Estimates, from a fitted model

For each compound: ML-estimated shear modulus G [GPa]; ML-estimated Debye temperature Θ_D [K]
DyW is 40 194
CaSr2F6 is 36 403
ZnSc₂O₄ is 78 600
Fe₂GeN is 70 412
KBaF3 (space group Pm-3m) is 19 283
VGaGe is 72 402
Ti₀.₉₂Zr₀.₀₈B₁.₉₇ is 250 1159
FeNi₂ is 80 451
Ca₂Mg₇N₆ is 78 684
Li₇Mn₃ is 12 319
CuH₂ is 28 412
SmBi₂Ir is 33 178
Na₂Cu(MoS₃)₂ (space group No. 14) is 18 250
Y₀.₇Ce₀.₃Mg is 23 261
Cd₅Ga₂Se₈ is 17 194
Ba0.92Ni4Bi5.31Sn6.69 is 33 211